Properties predicted by machine learning for real and hypothetical materials (not calculations):

Task: estimate the ML-r2SCAN+rVV10 result for C11H10IF3O (P-1).
Answer: elastic stiffness constant C<sub>66</sub> 5.7 GPa